Surrogate-model predictions for possibly hypothetical materials (not first-principles results).

Sc2PdSe (Fmmm) by ML-r²SCAN+rVV10 => energy of formation -1.26 eV/atom
tantalum arsenide (001) (I41md) on a silver thiophosphate (010) (Pmn21) substrate by ML-r²SCAN+rVV10 with HSE06 band edges (remark: this method failed a lab check) => electron barrier 1.42 eV
HfSnS4 (Pmc21) by ML-r²SCAN+rVV10 => shear modulus 20.8 GPa
MgZn4Se5 (I-4m2), interstitial H by an ML model of the study of a defect (r²SCAN+rVV10, against HSE06's band edges) (remark: further charges may be stable) => defect's formation energy in mid-gap, under the growth that favours it 2.02 eV
tungsten carbide (11-20) (P-6m2) on an antimony selenide (100) (Pnma) substrate by ML-r²SCAN+rVV10 with HSE06 band edges (remark: this method failed a lab check) => electron barrier 0.72 eV
Li4Tb3ErSe8 (R-3m) by ML-r²SCAN and r²SCAN+rVV10 => electronic permittivity 6.18
K3Ba(PO4)Ge (Pmc21) by ML-DFT-HSE06 => estimated band gap 2.47 eV
interface of AlAs0.875Sb0.125 with Al0.5625Ga0.4375As0.625P0.375 (substrate: GaAs(001)) by ML-HSE06 + SOC (remark: this method failed a lab check) => electron barrier from the first layer into the second 0.10 eV
Ba2LaAg5S6 (C2/m), zirconium atom occupying a lanthanum lattice site (ZrLa) by ML-DFT-HSE06 (remark: further charges may be stable) => transition level above valence band (+1/0) 1.73 eV
Th2Zr2Ir (I4/mmm) by ML-DFT-r2SCAN => shear modulus 37.8 GPa
interface of LaAl0.5In0.5O3 with potassium tantalate (substrate: SrTiO3(001)) by an ML model of a dielectric-dependent hybrid + SOC (remark: this method failed a lab check) => hole barrier from the first layer into the second 0.08 eV
AgBO2 (R-3m), O vacancy, in the growth that favours it most by ML-r²SCAN with HSE06 band edges (remark: further charges may be stable) => formation energy with Fermi level in mid gap 3.84 eV